Output of a DFT surrogate for possibly hypothetical materials

Calculations on FeHf₂B₂ in P2/m, #10 with ML-r2SCAN yield a free-carrier plasma frequency of 2.74 eV.
Calculations on amorphous 74.2ZnO–18.3SiO₂–7.5In₂O₃ (mol%) with ML-r2SCAN+rVV10 (remark: a learned potential made the glass) yield a density of 5.16 g/cm^3.
Calculations on GaFeCu₂O₄ in P2/m, #10 with ML-r2SCAN yield a directionally averaged lattice thermal conductivity κl at 300 K for a monoisotopic composition (Peierls–Boltzmann equation, r2SCAN) of 19.6 W/m-K.
Calculations on MgBaAsF in Aea2, #41 with ML-r2SCAN+rVV10 yield a formation energy from the elements of -2.28 eV atom⁻¹.
With ML-r2SCAN, we obtain for Ir₂RhCo in Cm, #8 an estimated VBM–CBM gap of 0.00 eV.
With ML-r2SCAN, we obtain for Zn₂AlTaN₄ in Pccn, #56 an estimated VBM–CBM gap of 2.89 eV.
Calculations on a neutral N vacancy in AlCa₅Sr₃N₃ in Im3̄m, #229 (N-rich) with ML-r2SCAN yield a formation energy of 2.62 eV.
Calculations on TlNb₂Ti₆Si₃C(112̄0) in R3̄m, #166 with ML-r2SCAN yield a work function φ of 3.82 eV.
With ML-r2SCAN, we obtain for a neutral Zr vacancy in Zr2GeB6 in Pbam (Zr-rich) a formation energy of 3.57 eV.
Calculations on a hexagonal Zr(0001)/orthorhombic Ag₂BaSnS₄(001) junction with ML-r2SCAN+rVV10 (remark: this method failed a lab check) yield a work of separation of 2.67 J m-2.
With ML-r2SCAN+rVV10, we obtain for the (101) surface of SrSnAs2 in I-42d (from the bulk band edges) an IP of 3.45 eV.
With ML-r2SCAN+rVV10, we obtain for amorphous Mo68Hf21Al11 oxide (remark: a learned potential made the glass) a density of 5.25 g/cm^3.
With ML-r2SCAN+rVV10, we obtain for Nb₃Rb₃SiS₃O₆ in P6₃/mmc, #194 a modulus of elasticity in shear of 46.9 GPa.
Calculations on Mn3Fe15Sn2W10 in P6/mmm with ML-r2SCAN, quasi-harmonic to first order yield an αV/3 at 300 K (r2SCAN) of 7.8 ×10⁻⁶ K⁻¹.
Calculations on Be₃Li₃As₂P in Cmme, #67 with ML-HSE06 yield an estimated VBM–CBM gap of 1.76 eV.
Calculations on PbRh₄FeMn₂ in Pmmn, #59 with ML-r2SCAN yield a free-carrier plasma frequency of 3.61 eV.
With ML-r2SCAN+rVV10, we obtain for an orthorhombic PtGe₂(010)/tetragonal CuAl₂(110) junction (remark: this method failed a lab check) a work of separation of 2.22 J m-2.
With ML-r2SCAN, we obtain for Al₅Ag₃Y₂ in Cmc2₁, #36 a resistivity ρ at 300 K of 35.3 μΩ-cm.
Calculations on crystalline Ta3ZrN4 on amorphous Al2O3 with ML-r2SCAN (remark: a learned potential made the glass; this method failed a lab check) yield an EWF of 4.69 eV.
Calculations on wurtz-stannite AgCd₂GaS₄(100)/chalcopyrite AgAlTe₂(110) with ML-r2SCAN+rVV10 with HSE06 band edges yield an Ev(AgCd₂GaS₄) - Ev(AgAlTe₂) of -0.99 eV.
Calculations on the InₓGa₁₋ₓAs (x = 0.3125)–AlₓGa₁₋ₓAs (x = 0.25) heterointerface, strained to GaAs (110) with ML-HSE06 + spin-orbit coupling (remark: this method failed a lab check) yield an Ec(Al₀.₂₅Ga₀.₇₅As) - Ec(In₀.₃₁₂₅Ga₀.₆₈₇₅As) of 0.42 eV.
With ML-r2SCAN, we obtain for Cu₂ZnTi in P1, #1 an estimated VBM–CBM gap of 0.00 eV.
With ML-r2SCAN, we obtain for Hf in Cu at 400 K a Gibbs energy of GB segregation of -0.88 eV.
With ML-r2SCAN, we obtain for amorphous Al70Zr15Hf15 oxide (remark: a learned potential made the glass) a static relative permittivity of 12.4.